Crystal  Theory  Specific mass [g/cm³]
amorphous Si–Sr–Ti–O–N (30.9 at.% Si, 6.3 at.% Sr, 2 at.% Ti, 38.3 at.% O and 22.5 at.% N)  an ML model of a learned potential  3.0
amorphous Sb29Si7S64  an ML model of a learned potential  3.4
amorphous Si–Ti–Lu–O–N (22.7 at.% Si, 9.9 at.% Ti, 4 at.% Lu, 47.5 at.% O and 15.8 at.% N)  an ML model of a learned potential  3.4
amorphous Ge19Se81  an ML model of a learned potential  4.0
amorphous GaGeSeS (atomic ratio Ga:Ge:Se:S = 36:18:38:8)  an ML model of a learned potential  4.5
amorphous Si–Al–La–O (15.8 at.% Si, 12.9 at.% Al, 8.1 at.% La and 63.2 at.% O)  an ML model of a learned potential  3.5
amorphous La–Al–Ta–O (15.9 at.% La, 13.7 at.% Al, 7.4 at.% Ta and 63 at.% O)  an ML model of a learned potential  5.8
amorphous SiSbSe (atomic ratio Si:Sb:Se = 17:47:36)  an ML model of a learned potential  4.7
amorphous As16Ge19S65  an ML model of a learned potential  2.6
amorphous As30Ga10Ge9Te27S24  an ML model of a learned potential  4.5
amorphous GaSiTeS (atomic ratio Ga:Si:Te:S = 8:9:52:31)  an ML model of a learned potential  4.4
amorphous Si–Mg–Al–O (28.6 at.% Si, 4.9 at.% Mg, 1.8 at.% Al and 64.7 at.% O)  an ML model of a learned potential  2.3